Values estimated by a neural network for possibly hypothetical materials:

Calculations on MgB₂C₃ in C2/c, monoclinic with ML-r2SCAN yield an αV/3 at 300 K of 4.2 10⁻⁶/K.

With ML-r²SCAN, quasi-harmonic to first order, we obtain for MgSeO₄ in Cmce, orthorhombic a r2SCAN-calculated average linear thermal expansivity at T = 300 K of 12.2 10⁻⁶/K.

Calculations on TaNbPb in C2/m, monoclinic with ML-r²SCAN, quasi-harmonic to first order yield a r2SCAN-calculated average linear thermal expansivity at T = 300 K of 10.3 10⁻⁶/K.

With ML-r2SCAN, we obtain for GaYN₂ in P4̄m2, tetragonal an αV/3 at 300 K of 4.7 10⁻⁶/K.

With ML-r²SCAN, quasi-harmonic to first order, we obtain for La₂B₅ in C2/c, monoclinic a r2SCAN-calculated average linear thermal expansivity at T = 300 K of 6.5 10⁻⁶/K.

Calculations on Zr5TiWN10 in C2/c with ML-r²SCAN, quasi-harmonic to first order yield a r2SCAN-calculated average linear thermal expansivity at T = 300 K of 7.6 10⁻⁶/K.

Calculations on Rb2CaSiO4 in Pca21 with ML-r2SCAN yield an αV/3 at 300 K of 15.2 10⁻⁶/K.

Calculations on Cr2Al5 in P63/mmc with ML-r2SCAN yield an αV/3 at 300 K of 13.0 10⁻⁶/K.

With ML-r²SCAN, quasi-harmonic to first order, we obtain for BaAl₂TiO₆ in C2/c, monoclinic a r2SCAN-calculated average linear thermal expansivity at T = 300 K of 5.8 10⁻⁶/K.

With ML-r²SCAN, quasi-harmonic to first order, we obtain for In₂GeS in I4̄2d, tetragonal a r2SCAN-calculated average linear thermal expansivity at T = 300 K of 7.0 10⁻⁶/K.

Calculations on U6Pa2In4N5 in R-3m with ML-r²SCAN, quasi-harmonic to first order yield a r2SCAN-calculated average linear thermal expansivity at T = 300 K of 9.7 10⁻⁶/K.

With ML-r²SCAN, quasi-harmonic to first order, we obtain for Hf₂ZrNi₉ in P6₃/mmc, hexagonal a r2SCAN-calculated average linear thermal expansivity at T = 300 K of 9.5 10⁻⁶/K.

Calculations on WRe₄Au₄ in I4/mmm, tetragonal with ML-r²SCAN, quasi-harmonic to first order yield a r2SCAN-calculated average linear thermal expansivity at T = 300 K of 8.6 10⁻⁶/K.

With ML-r2SCAN, we obtain for Gd₈As₇N in F4̄3m, cubic an αV/3 at 300 K of 9.5 10⁻⁶/K.

With ML-r2SCAN, we obtain for Zn₂In₂Ga₂Te₅P₂ in P222, orthorhombic an αV/3 at 300 K of 7.7 10⁻⁶/K.

Calculations on FRh in Pmma, orthorhombic with ML-r2SCAN yield an αV/3 at 300 K of 13.3 10⁻⁶/K.

With ML-r²SCAN, quasi-harmonic to first order, we obtain for BaMg2Ti2O7 in Pnma a r2SCAN-calculated average linear thermal expansivity at T = 300 K of 10.8 10⁻⁶/K.

Calculations on UPS in P4/nmm, tetragonal with ML-r²SCAN+rVV10 yield an αV/3 at 300 K of 11.6 10⁻⁶/K.

With ML-r²SCAN, quasi-harmonic to first order, we obtain for HfTi₃N₄ in Cmmm, orthorhombic a r2SCAN-calculated average linear thermal expansivity at T = 300 K of 7.4 10⁻⁶/K.

With ML-r2SCAN, we obtain for Cs₂Mo₄O₁₃ in R3, rhombohedral an αV/3 at 300 K of 18.7 10⁻⁶/K.

Calculations on Y3InN4 in Cmcm with ML-r²SCAN, quasi-harmonic to first order yield a r2SCAN-calculated average linear thermal expansivity at T = 300 K of 7.6 10⁻⁶/K.

Calculations on Ir3InSe in Pm-3m with ML-r²SCAN, quasi-harmonic to first order yield a r2SCAN-calculated average linear thermal expansivity at T = 300 K of 10.4 10⁻⁶/K.

Calculations on CaAl₂O(LaO₃)₂ in R3̄c, rhombohedral with ML-r2SCAN yield an αV/3 at 300 K of 9.2 10⁻⁶/K.

With ML-r²SCAN+rVV10, quasi-harmonic to first order, we obtain for GdTe₃ in Cmcm, orthorhombic a r2SCAN-calculated average linear thermal expansivity at T = 300 K of 16.4 10⁻⁶/K.

Calculations on Mg₃₂Cd₇HgSe₄₀ in P4̄, tetragonal with ML-r²SCAN, quasi-harmonic to first order yield a r2SCAN-calculated average linear thermal expansivity at T = 300 K of 5.1 10⁻⁶/K.

With ML-r²SCAN, quasi-harmonic to first order, we obtain for LaOBr in P4/nmm a r2SCAN-calculated average linear thermal expansivity at T = 300 K of 16.4 10⁻⁶/K.

Calculations on MnGe in Pnma with ML-r2SCAN yield an αV/3 at 300 K of 17.6 10⁻⁶/K.

With ML-r²SCAN, quasi-harmonic to first order, we obtain for HfLaCu₂ in P1, triclinic a r2SCAN-calculated average linear thermal expansivity at T = 300 K of 11.0 10⁻⁶/K.

Calculations on Mg₂Hg₄Se₉S₃ in R3, rhombohedral with ML-r²SCAN, quasi-harmonic to first order yield a r2SCAN-calculated average linear thermal expansivity at T = 300 K of 12.9 10⁻⁶/K.

With ML-r²SCAN, quasi-harmonic to first order, we obtain for TaCo₃ in Immm, orthorhombic a r2SCAN-calculated average linear thermal expansivity at T = 300 K of 9.3 10⁻⁶/K.

Calculations on Ba₄Ca₆MnS₃O₉ in P1, triclinic with ML-r²SCAN+U yield an αV/3 at 300 K of 12.9 10⁻⁶/K.

Calculations on La2Ir3Sn in R-3m with ML-r²SCAN, quasi-harmonic to first order yield a r2SCAN-calculated average linear thermal expansivity at T = 300 K of 10.7 10⁻⁶/K.